Estimated by a model fitted to DFT

Compound & Functional & Remark & Work of separation [J m⁻²] \\
\hline
Re(0001) on HfO2(001) (tetragonal zirconia structure) & ML-estimated r2SCAN+rVV10 & this method failed a lab check: a work of adhesion's change between two substrates & 1.8 \\
P42/n Hf3Ge(100) on Pna21 CdP2(100) & ML-estimated r2SCAN+rVV10 & this method failed a lab check: work of separation & 2.33 \\
P4/nmm LiOH(001) on Ibam Ba2ZnBi2(010) & ML-estimated r2SCAN+rVV10 & - & 0.47 \\
Nb2AlC(0001) [P6_3/mmc] grown on LiO(0001) [P6_3/mmc] & ML-estimated r2SCAN+rVV10 & this method failed a lab check: work of separation & 9.42 \\
CoPt(100) [P4/mmm] grown on Hf5Al3N(10-10) [P6_3/mcm] & ML-estimated r2SCAN+rVV10 & - & 4.72 \\
Cu3VS4(100) [P-43m] grown on Ca4Bi2O(001) [I4/mmm] & ML-estimated r2SCAN+rVV10 & - & 1 \\
SrTl(111) [Pm-3m] grown on V(111) [Im-3m] & ML-estimated r2SCAN+rVV10 & - & 2.41 \\
AgGaS2(101) [I-42d] grown on BaMgF4(010) [Cmc2_1] & ML-estimated r2SCAN+rVV10 & - & 0.32 \\
PtTe(0001) [R-3m] grown on CoSn2(101) [I4/mcm] & ML-estimated r2SCAN+rVV10 & - & 0.67 \\
BeF2(10-11) [P3_121] grown on Se(10-10) [P3_121] & ML-estimated r2SCAN+rVV10 & - & 0.26 \\
I4/mmm Ca4Sb2O(001) on Fm-3m RbI(100) & ML-estimated r2SCAN+rVV10 & - & 0.23 \\
MoSi2(110) [I4/mmm] grown on Zr5Si3(0001) [P6_3/mcm] & ML-estimated r2SCAN+rVV10 & - & 3.68 \\
NdMg2(111) [Fd-3m] grown on OsP2(010) [Pnnm] & ML-estimated r2SCAN+rVV10 & this method failed a lab check: work of separation & 2.96 \\
LaOF(101) [P4/nmm] grown on CaAgAs(0001) [P-62m] & ML-estimated r2SCAN+rVV10 & - & 0.69 \\
CoF2(100) [P4_2/mnm] grown on PbS(100) [Fm-3m] & ML-estimated r2SCAN+rVV10 & - & 0.35 \\
CuMnAs(100) [P4/nmm] grown on Y2C(10-14) [R-3m] & ML-estimated r2SCAN+rVV10 & - & 2.13 \\
LiTl(110) [Pm-3m] grown on ScF3(110) [Pm-3m] & ML-estimated r2SCAN+rVV10 & this method failed a lab check: work of separation & 0.79 \\
Fd-3m LaRu2(110) on Fd-3m TiW(110) [bcc (110)] & ML-estimated r2SCAN+rVV10 & - & 4.6 \\
MgPd(100) [Pm-3m] grown on GaS(0001) [P6_3/mmc] & ML-estimated r2SCAN+rVV10 & this method failed a lab check: work of separation & 1.02 \\
Cd(0001) on Ta-terminated TaN(0001) (tungsten carbide structure) & ML-estimated r2SCAN+rVV10 & this method has passed no lab check, and failed one on pairs that react & 3.07 \\
SrTiN2(001) [P4/nmm] grown on ZrOS(100) [P2_13] & ML-estimated r2SCAN+rVV10 & - & 2.07 \\
CdGeAs2(100) [I-42d] grown on AlN(0001)B [P6_3mc] & ML-estimated r2SCAN+rVV10 & - & 1.85 \\
Im-3m Na(110) on I4/mcm Mo2B(001) & ML-estimated r2SCAN+rVV10 & - & 1.54 \\
Bi2Ir2O7(111) [Fd-3m] grown on HfGe2(010) [Cmcm] & ML-estimated r2SCAN+rVV10 & - & 3.43 \\